Machine-learning estimates, not calculations

Q: What does ML-HSE06 give for the nearest-neighbour configuration of the La-on-Zn substitution and interstitial Zn in wurtzite ZnO in P63mc (remark: shallow levels aren't counted)?
A: The +3/+1 ionization level above the VBM is 2.25 eV.

Task: estimate the surrogate r2SCAN result for the +1 state of Ta(i) in zinc-blende CdTe.
Answer: migration barrier 0.97 eV

Q: What does ML-estimated HSE06 give for the Fe_Al-V_O complex in θ-Al2O3 (remark: shallow levels aren't counted)?
A: The ε(-1/-2) referenced to the valence band edge is 6.21 eV.

Q: What does surrogate HSE06 give for a nearest-neighbor pair of Nb replacing a B atom and Be substituting for B in cubic BAs in F-43m?
A: The binding energy (positive if they attract) (Be_B(-1) + Nb_B(+2) → Be_B–Nb_B(+1)) is 0.96 eV.